Within ML-r2SCAN+rVV10, the C40-structured NbSi2(0001)–TiN(001) interface (remark: this method failed a lab check) is found to have a work of separation of 2.36 J/m².